ML estimates.

## non-crystalline Se46S20Mg19Ge15
ML-HSE06 results
remark: a learned potential made the glass
estimated band gap excluding tail states: 2.81 eV

## junction between In0.5Al0.1875Ga0.3125P and AlAs0.125P0.875 grown on GaAs(001)
ML-HSE06+SOC results
remark: this method failed a lab check
ΔE_v (In0.5Al0.1875Ga0.3125P relative to AlAs0.125P0.875): 0.25 eV

## TbSF in #129, point defect P_{S}, defect formation energy minimized over growth conditions
ML-r2SCAN with HSE06 band edges results
remark: further charges may be stable
formation energy ΔE_f with the Fermi level at the center of the bandgap: 1.32 eV

## NbPd6Sb in P4/mmm
ML-r²SCAN results
unscreened plasma frequency: 3.37 eV

## Cu12SbAs3 in #161
ML-r²SCAN results
G: 33.7 GPa

## NaLiMgS2 in P3m1
ML-r2SCAN and r2SCAN+rVV10 results
electronic contribution to the dielectric constant: 3.71

## HgCd2ZnAs4 (mercury cadmium zinc arsenide) in #4
ML-HSE06 results
estimated VBM–CBM gap: 0.57 eV

## LuAlSnO5 (lutetium aluminum tin oxide) in #20
ML-HSE06 results
estimated VBM–CBM gap: 4.75 eV

## Ba5Sb2Te in #62
ML-r2SCAN+rVV10 results
unscreened plasma frequency: 0.61 eV

## PtNp16S7O56 in #6
ML-r2SCAN+rVV10 results
estimated VBM–CBM gap: 0.59 eV

## RuO2 (100)/PrOBr (001) interface
ML-r2SCAN+rVV10 with HSE06 band edges results
remark: this method failed a lab check; 4f levels left out
n-SBH: 3.36 eV

## Co2S3 in Pbcn, interstitial Co
ML-r2SCAN with HSE06 band edges results
remark: further charges may be stable
E(0/−1) - E_VBM: 0.98 eV

## MgZnS2 in Pmc21, Fe on Mg's site
ML-HSE06 results
remark: further charges may be stable
E(+1/0) - E_VBM: 1.09 eV

## double-layer Ge2MoS6
ML-r2SCAN+rVV10 results
remark: this method failed a lab check
separation energy per unit area: 0.271 J/m^2

## junction between Si0.21875Ge0.6875Sn0.09375 and AlAs grown on Si0.5Ge0.5(001)
ML-HSE06+SOC results
remark: this method failed a lab check
ΔE_c (AlAs relative to Si0.21875Ge0.6875Sn0.09375): -0.11 eV

## LaYAlAg2O5 in #123
ML-r²SCAN results
unscreened plasma frequency: 3.18 eV